Estimated by a model fitted to DFT

baddeleyite-type hafnium oxide, Al–O complex (Al_Hf–O_i)
functional: surrogate HSE06
remark: shallow levels aren't counted
(0/−) defect level above the top of the valence band: 1.48 eV

3C-silicon carbide in No. 216, F–Sb complex (F_Si–Sb_Si)
functional: surrogate HSE06
binding energy (F_Si[−] + Sb_Si[+] -> (F_Si-Sb_Si)[0], > 0 is attractive): 1.41 eV